Surrogate-model predictions for possibly hypothetical materials:

Calculations on monolayer GaS on Ti2CCl2 with ML-r2SCAN+rVV10 yield an unrelaxed work of separation W_sep of 0.23 J m-2.
Calculations on orthorhombic TlSiS2 (Pnma, #62) with ML-r2SCAN yield a ΔE_f of -0.63 eV atom⁻¹.
Calculations on the (111) surface of PtMnZn2 (P4/mmm) with ML-RPBE yield a CO adsorption energy (RPBE) of -0.77 eV.
With ML-r2SCAN, we obtain for a (2 0 -3)-oriented monoclinic yttrium niobate surface (P21/c, #14) an ionization energy of 7.14 eV.
With ML-r2SCAN+rVV10, we obtain for the SnO2(110)/La(111) interface (remark: this method failed a lab check) a work of separation of 3.58 J m-2.
With ML-r2SCAN, we obtain for Sc and Nb on each other's sites in ScMn6Nb6 (P6/mmm) (charge: 0) a formation energy of a close antisite pair of 0.12 eV.
With ML-r2SCAN+rVV10, we obtain for amorphous B45Si41Ti14 oxynitride with 64% N (remark: a learned potential made the glass) a formation energy per atom (E_form) of -1.64 eV atom⁻¹.
Calculations on a (1 0 2)-oriented tetragonal NiCuAl2 surface (P4/mmm, #123) with an ML model of the study of adsorption in HSE06+D4 (starting from r2SCAN's structures) yield a ΔE_ads of O (HSE06-D4) of -0.90 eV.